1. amorphous Hf36Ti34Al30 oxide: ML-DFT (r2SCAN) (remark: a learned potential made the glass) static dielectric constant 18.4
2. amorphous Ge52Si15Se33: ML-DFT (r2SCAN) (remark: a learned potential made the glass) static dielectric constant 17.0
3. amorphous Si-Zr-Y-O (cation ratio Si:Zr:Y = 45:40:15): ML-DFT (r2SCAN) (remark: a learned potential made the glass) static dielectric constant 11.9
4. amorphous gallium-aluminum-germanium-tellurium (12 at.% Ga, 10 at.% Al, 25 at.% Ge and 53 at.% Te): ML-DFT (r2SCAN) (remark: a learned potential made the glass) static dielectric constant 19.4
5. amorphous Si86Mg14 oxynitride with 43% N: ML-DFT (r2SCAN) (remark: a learned potential made the glass) static dielectric constant 6.81
6. amorphous Si18.5La13.3Zr5.2O54.9N8.2: ML-DFT (r2SCAN) (remark: a learned potential made the glass) static dielectric constant 14.6
7. amorphous Si-W-O (cation ratio Si:W = 73:27): ML-DFT (r2SCAN) (remark: a learned potential made the glass) static dielectric constant 5.14
8. amorphous La-doped SiO2 (14 cation % La): ML-DFT (r2SCAN) (remark: a learned potential made the glass) static dielectric constant 5.91
9. amorphous Si27.1W7.1Ge3O25.8N37.1: ML-DFT (r2SCAN) (remark: a learned potential made the glass) static dielectric constant 8.8
10. amorphous Au36Sc24Si23Hf17 oxide: ML-DFT (r2SCAN) (remark: a learned potential made the glass) static dielectric constant 13.7
11. amorphous Ga38.4Ca10.8O15.2N35.5: ML-DFT (r2SCAN) (remark: a learned potential made the glass) static dielectric constant 13.0
12. amorphous La-Si-Nb-O (cation ratio La:Si:Nb = 63:29:8): ML-DFT (r2SCAN) (remark: a learned potential made the glass) static dielectric constant 18.8
13. amorphous Ge-Zn-O (cation ratio Ge:Zn = 51:49): ML-DFT (r2SCAN) (remark: a learned potential made the glass) static dielectric constant 10.2
14. amorphous Mo72P28 oxide: ML-DFT (r2SCAN) (remark: a learned potential made the glass) static dielectric constant 10.7
15. amorphous Si75C11Ti6B8 at 2.429 g/cm³: ML-DFT (r2SCAN) (remark: a learned potential made the glass) static dielectric constant 19.8
16. amorphous Bi54Si29La17 oxide: ML-DFT (r2SCAN) (remark: a learned potential made the glass) static dielectric constant 19.3
17. amorphous Ta74Sb17Si9 oxide: ML-DFT (r2SCAN) (remark: a learned potential made the glass) static dielectric constant 16.0
18. amorphous germanium-tellurium-selenium (17 at.% Ge, 73 at.% Te and 10 at.% Se): ML-DFT (r2SCAN) (remark: a learned potential made the glass) static dielectric constant 26.6
19. amorphous (Nb0.97Ta0.03)2O5: ML-DFT (r2SCAN) (remark: a learned potential made the glass) static dielectric constant 24.7
20. amorphous Sb45Se50S5: ML-DFT (r2SCAN) (remark: a learned potential made the glass) static dielectric constant 29.1
21. amorphous Mo59Si41 oxynitride with 19% N: ML-DFT (r2SCAN) (remark: a learned potential made the glass) static dielectric constant 10.3
22. amorphous Hf-Y-Al-O (cation ratio Hf:Y:Al = 60:23:17): ML-DFT (r2SCAN) (remark: a learned potential made the glass) static dielectric constant 17.6
23. amorphous germanium-arsenic-selenium (49 at.% Ge, 17 at.% As and 34 at.% Se): ML-DFT (r2SCAN) (remark: a learned potential made the glass) static dielectric constant 20.1
24. amorphous Y84Si16 oxide: ML-DFT (r2SCAN) (remark: a learned potential made the glass) static dielectric constant 16.4
25. amorphous Si24.7Ta10.1O46.3N18.9: ML-DFT (r2SCAN) (remark: a learned potential made the glass) static dielectric constant 8.3
26. amorphous Sn-Si-Zn-O (cation ratio Sn:Si:Zn = 53:35:12): ML-DFT (r2SCAN) (remark: a learned potential made the glass) static dielectric constant 10.1
27. amorphous Ta53S47 oxide: ML-DFT (r2SCAN) (remark: a learned potential made the glass) static dielectric constant 12.3
28. amorphous germanium-antimony-selenium (15 at.% Ge, 24 at.% Sb and 61 at.% Se): ML-DFT (r2SCAN) (remark: a learned potential made the glass) static dielectric constant 16.5
29. amorphous germanium-silicon-antimony-selenium (34 at.% Ge, 11 at.% Si, 17 at.% Sb and 38 at.% Se): ML-DFT (r2SCAN) (remark: a learned potential made the glass) static dielectric constant 18.4
30. amorphous Si36.5La1.1O38.1N24.3: ML-DFT (r2SCAN) (remark: a learned potential made the glass) static dielectric constant 6.23
31. amorphous silver-aluminum-silicon (73 at.% Ag, 13 at.% Al and 14 at.% Si): ML-DFT (r2SCAN) (remark: a learned potential made the glass) static dielectric constant 17.4
32. amorphous As49Ge24Te17Se10: ML-DFT (r2SCAN) (remark: a learned potential made the glass) static dielectric constant 18.6